Estimated by a model fitted to DFT

crystal  space group  system  method  result
monoclinic HfO2  P2_1/c  Ta incorporated on the Hf sublattice complexed with a Mn interstitial defect  surrogate HSE06  binding energy E_b for Ta(Hf)^• + Mn(i)′ ⇌ (Ta(Hf)–Mn(i))^× (positive if bound) 0.68 eV
4H-SiC  P6_3mc  Lu incorporated on the C sublattice complexed with vanadium incorporated on the C sublattice  estimated HSE06  binding energy E_b for Lu(C)^• + vanadium(C)^• ⇌ (Lu(C)–vanadium(C))^•• (positive if bound) 0.85 eV
alpha-Al2O3  -  Cu incorporated on the Al sublattice complexed with Hf incorporated on the Al sublattice  ML-HSE06  binding energy E_b for E_F = E_v + E_g/2 (positive if bound) 1.48 eV
GaN  -  Ge incorporated on the Ga sublattice complexed with a Li interstitial defect  estimated HSE06  binding energy E_b for Ge(Ga)^• + Li(i)^• + 2 e⁻ ⇌ (Ge(Ga)–Li(i))^× (positive if bound) -0.47 eV